# Output of a DFT surrogate for known or invented materials (not first-principles results)

ML-r2SCAN+rVV10 run on Al₀.₈₈Si₀.₁₂OxNy glass (N/(N+O) = 0.37) (remark: a learned potential made the glass) finished: ΔE_form = -2.44 eV/atom
ML-r2SCAN+rVV10 run on Y₂O₃-SiO₂ glass (36.1 mol% Y₂O₃, balance SiO₂) (remark: a learned potential made the glass) finished: ΔE_form = -3.47 eV/atom
ML-r2SCAN+rVV10 run on ZrO₂-TiO₂-La₂O₃ glass (25.8 mol% TiO₂ and 7.5 mol% La₂O₃, balance ZrO₂) (remark: a learned potential made the glass) finished: ΔE_form = -3.63 eV/atom
ML-r2SCAN+rVV10 run on Si₀.₅₄Mg₀.₂₆B₀.₂OxNy glass (N/(N+O) = 0.15) (remark: a learned potential made the glass) finished: ΔE_form = -2.58 eV/atom
ML-r2SCAN+rVV10 run on Al₂O₃-La₂O₃-ZrO₂ glass (16.5 mol% ZrO₂ and 14.7 mol% La₂O₃, balance Al₂O₃) (remark: a learned potential made the glass) finished: ΔE_form = -3.37 eV/atom
ML-r2SCAN+rVV10 run on amorphous Sb74As26 oxide (remark: a learned potential made the glass) finished: ΔE_form = -1.41 eV/atom
ML-r2SCAN+rVV10 run on Te₀.₆₄Hf₀.₃₆O₂ glass (remark: a learned potential made the glass) finished: ΔE_form = -2.02 eV/atom
ML-r2SCAN+rVV10 run on B₃₂Sb₃₄Te₃₄ glass (remark: a learned potential made the glass) finished: ΔE_form = 0.09 eV/atom
ML-r2SCAN+rVV10 run on Al₀.₈₈Zr₀.₁₂OxNy glass (N/(N+O) = 0.17) (remark: a learned potential made the glass) finished: ΔE_form = -2.92 eV/atom
ML-DFT-r2SCAN run on glassy Ni₅₇Ti₄₃ (remark: a learned potential made the glass) finished: ΔE_form = -0.30 eV/atom
ML-r2SCAN+rVV10 run on amorphous La64S31Ti5 oxide (remark: a learned potential made the glass) finished: ΔE_form = -3.21 eV/atom
ML-DFT-r2SCAN run on amorphous Mg56W26B18 (remark: a learned potential made the glass) finished: ΔE_form = 0.22 eV/atom
ML-r2SCAN+rVV10 run on Ga₂O₃-In₂O₃-ZnO-Al₂O₃ glass (16.7 mol% In₂O₃, 14.8 mol% ZnO and 4.6 mol% Al₂O₃, balance Ga₂O₃) (remark: a learned potential made the glass) finished: ΔE_form = -1.99 eV/atom
ML-DFT-r2SCAN run on amorphous Fe79B13Pb8 (remark: a learned potential made the glass) finished: ΔE_form = 0.14 eV/atom
ML-r2SCAN+rVV10 run on H₀.₆₂C₀.₃₈ glass (ρ = 1.638 g/cm³) (remark: a learned potential made the glass) finished: ΔE_form = -0.14 eV/atom
ML-r2SCAN+rVV10 run on Si₀.₅₅B₀.₄₅OxNy glass (N/(N+O) = 0.59) (remark: a learned potential made the glass) finished: ΔE_form = -1.63 eV/atom
ML-DFT-r2SCAN run on glassy Co₁₂La₇₃Zr₁₅ (remark: a learned potential made the glass) finished: ΔE_form = 0.07 eV/atom
ML-r2SCAN+rVV10 run on amorphous Si65Al19Zr16 oxide (remark: a learned potential made the glass) finished: ΔE_form = -3.09 eV/atom
ML-DFT-r2SCAN run on glassy B₃₂Co₄₆Fe₁₂Hf₁₀ (remark: a learned potential made the glass) finished: ΔE_form = -0.14 eV/atom
ML-r2SCAN+rVV10 run on Hf₀.₈Si₀.₂OxNy glass (N/(N+O) = 0.35) (remark: a learned potential made the glass) finished: ΔE_form = -2.84 eV/atom
ML-r2SCAN+rVV10 run on HfO₂-P₂O₅-MgO glass (16.1 mol% MgO and 14.9 mol% P₂O₅, balance HfO₂) (remark: a learned potential made the glass) finished: ΔE_form = -3.32 eV/atom
ML-r2SCAN+rVV10 run on Si₀.₆₃B₀.₃₇ glass (ρ = 2.424 g/cm³) (remark: a learned potential made the glass) finished: ΔE_form = 0.31 eV/atom
ML-r2SCAN+rVV10 run on amorphous Al53Nb26La21 oxide (remark: a learned potential made the glass) finished: ΔE_form = -3.26 eV/atom
ML-r2SCAN+rVV10 run on Ga₁₇In₇Se₇₆ glass (remark: a learned potential made the glass) finished: ΔE_form = -0.30 eV/atom